| Crystal | Space group | System | Theory | Remark | Result |
|---|---|---|---|---|---|
| Rb3CdH5 | I4/mcm | - | ML-DFT-r2SCAN | without LO-TO splitting | highest zone-center phonon frequency 1503 cm-1 |
| In3 K2 Li1 O15 Rb3(001) slab | #121 | - | ML-DFT-r2SCAN | - | ionization energy 3.98 eV |
| Mg3Zn3Ga2Ni8 | P2/m | Ga and Zn on each other's sites, charge: 0 | ML-DFT-r2SCAN | - | energy to exchange two nearby atoms -0.08 eV |
| MgMoTeO6 | P21212 | at 300 K | ML-DFT-r2SCAN | - | isotopically pure lattice thermal conductivity 2.30 W/(m K) |
| Ga4 Ge2 Hf3 O16(11-2) slab | #12 | - | ML-DFT-r2SCAN | - | ionization energy 7.27 eV |
| Ir (111)/Nb2O5 (111) interface | - | - | ML-r2SCAN+rVV10 | this method failed a lab check | work of separation 1.20 J/m² |
| BaSrCo4Si4 | Cm | - | ML-DFT-r2SCAN | - | predicted band gap 0.00 eV |
| ScIr2 on AlSb(001) | - | - | ML-r2SCAN with HSE06 band edges | this method failed a lab check | electron barrier 0.86 eV |
| MnTe (11-20) (P6_3/mmc) grown on BaTiO3 (100) (P4mm) | - | - | ML-r2SCAN+rVV10 with HSE06 band edges | - | valence offset (film less substrate) 3.04 eV |
| barium metaantimonate(112) slab | #20 | - | ML-DFT-r2SCAN | - | surface energy 1.02 J/m2 |
| K8TaNbAs6 | P21/c | - | ML-r2SCAN+rVV10 | - | formation energy -0.67 eV/atom |
| RbLiSn2Te3 | P-1 | - | ML-r2SCANh | without LO-TO splitting | highest zone-center phonon frequency 320 cm-1 |